Rough figures, taken from calculations and perturbed at random.

The approximate HSE06 hybrid DFT data give the segregation energy E_seg from the GaAs interior for Sb in place of As at the interface of AlAs on GaAs(001) (1.56×10¹⁴ per cm²) as 0.0 eV.
Entry for Si0.75Ge0.25 on (110) Si with In substitution for either Ge or Si at the interface (impurity sheet density 0.6×10¹⁴ cm⁻²) (remark: the alloy is an ordered stand-in): approximate r2SCAN meta-GGA ΔE_seg (bulk Si → interface) = -0.12 eV.
Density functional theory with approximate r2SCAN meta-GGA puts the ΔE_seg (bulk Si → interface) for H as an interstitial at the interface of Ge on Si(001) (1.69×10¹⁴ per cm²) at about -0.01 eV.
We report the approximate r2SCAN meta-GGA ΔE_seg (bulk Si → interface) for gallium substituted for germanium or silicon at the interface of Ge grown on Si(001) (impurity sheet density 0.84×10¹⁴ cm⁻²) as about -0.4 eV.
